Predictions of a model fitted to DFT:

ML-HSE06 run on trigonal Ba3O2P2S6 (space group P-3, no. 147) finished: estimated band gap = 3.6 eV
ML-HSE06 with spin-orbit coupling where it matters, over all directions run on triclinic ordered Ga0.5Al1.5Te3 (space group P1, no. 1) finished: mean electron mass = 0.4 electron masses
ML-r2SCAN+rVV10 run on cubic calcium sulfide (100)/silica (001) (I-42d) junction (remark: this method failed a lab check) finished: work of separation = 1.5 J/m²
ML-r2SCAN run on silicon (001) covered by ScIn3 finished: interface energy = 0.7 J/m²
ML-r2SCAN run on monoclinic BiGa3O6 (space group Cm, no. 8) finished: static permittivity = 23
ML-r2SCAN run on SrNb8 (space group P-31m), (11-20) surface finished: surface energy = 1.5 J/m²
ML-r2SCAN+rVV10 run on amorphous La72Si13Ba11Sr4 oxynitride with 12% N (remark: a learned potential made the glass) finished: density = 5.8 g/cm³
ML-r2SCAN+rVV10 with HSE06 band edges run on monolayer WSi2N4 on an iridium oxide (110) electrode (remark: this method failed a lab check) finished: electron barrier = 2.2 eV
ML-r2SCAN+D3 run on Te86As7Sb7 glass (remark: a learned potential made the glass) finished: formation energy = 0.1 eV/atom
ML-r2SCAN+rVV10 run on monolayer palladium diselenide on an arsenic (01-12) electrode finished: unrelaxed work of separation = 0.3 J/m²
ML-r2SCAN+rVV10 run on monoclinic AsBi2Te3Y6 (space group C2/m, no. 12) finished: bulk modulus = 66 GPa
ML-r2SCAN run on SiO2-Y2O3-SrO glass (molar ratio 84.2:9.3:6.6) (remark: a learned potential made the glass) finished: static dielectric constant = 6.4
ML-r2SCAN+rVV10 run on SnO2–Al2O3–SiO2 glass (72.8 mol% SnO2, 15.6 mol% Al2O3, 11.6 mol% SiO2) (remark: a learned potential made the glass) finished: density = 5.5 g/cm³
an ML model of the study of adsorption in HSE06 (starting from r2SCAN's structures) run on orthorhombic Pd6S (space group Pnma, no. 62), (110) slab finished: adsorption energy of F by HSE06 = 0.4 eV
ML-r2SCAN+rVV10 run on amorphous Nb40Hf26Y19W15 oxide (remark: a learned potential made the glass) finished: density = 6.0 g/cm³
ML-r2SCAN+rVV10 with HSE06 band edges run on δ-Ni2Si (001)/cubic zinc aluminate (111) interface, fit 2 (remark: this method failed a lab check) finished: electron barrier = 2.3 eV
ML-r2SCAN with HSE06 band edges run on monoclinic As2Ru (space group P21/c, no. 14), As monovacancy, under the most favorable growth conditions for the defect (remark: further charges may be stable) finished: formation energy with Fermi level in mid gap = 2.7 eV
ML-HSE06 + SOC run on junction between germanium and Si0.71875Ge0.28125, coherently strained to (110)-oriented Si (remark: this method failed a lab check) finished: hole barrier from the first layer into the second = 0.8 eV
ML-RPBE run on monoclinic AuRuSi (space group P21/c, no. 14), (011) slab finished: adsorption energy of H by RPBE = -0.1 eV
ML-r2SCAN run on hexagonal Ba2O3 (space group P63/mmc, no. 194) finished: bulk modulus = 69 GPa
ML-r2SCAN+rVV10 run on amorphous Si67C33 at 2.722 g/cm³ (remark: a learned potential made the glass) finished: Young's modulus = 204 GPa
ML-r2SCAN+rVV10 with HSE06 band edges run on Na3BiSe3 (space group R3c), interstitial Se (remark: further charges may be stable) finished: transition level above valence band (+1/0) = 0.4 eV
ML-HSE06 + SOC run on junction between Si0.0625Ge0.9375 and Cd0.6875Mg0.3125S, coherently strained to (110)-oriented Ge (remark: this method failed a lab check) finished: electron barrier from the first layer into the second = -0.2 eV
ML-r2SCAN run on triclinic Ag2HgS4Sn (space group P1, no. 1) (remark: without LO-TO splitting) finished: top optical phonon = 347 cm⁻¹
ML-r2SCAN+rVV10 run on GeO2–Al2O3 glass (71.8 mol% GeO2, 28.2 mol% Al2O3) (remark: a learned potential made the glass) finished: formation energy = -2.3 eV/atom
ML-r2SCAN+rVV10 run on Y2O3–ZrO2–Ta2O5 glass (32.6 mol% Y2O3, 51.9 mol% ZrO2, 15.6 mol% Ta2O5) (remark: a learned potential made the glass) finished: formation energy = -3.6 eV/atom
ML-r2SCAN run on Ni(O) alloy at 450 K finished: free energy of segregation to grain boundaries = -1.3 eV
ML-r2SCAN run on silicon (001) covered by NbNi3 finished: interface energy = 0.1 J/m²
ML-HSE06 run on tetragonal Ca2GeTe4 (space group I-42m, no. 121) finished: electronic permittivity = 6.2
ML-r2SCAN run on triclinic ordered BaMg0.5Cd0.5F4 (space group P-1, no. 2), temperature: 300 K finished: isotopically pure lattice thermal conductivity = 1.3 W/(m K)
ML-r2SCAN+U run on trigonal AgKMo2O12V2 (space group P-3, no. 147) finished: shear modulus = 23 GPa
ML-r2SCAN run on orthorhombic Ag6HfMg (space group Pmm2, no. 25) finished: plasma frequency = 4.5 eV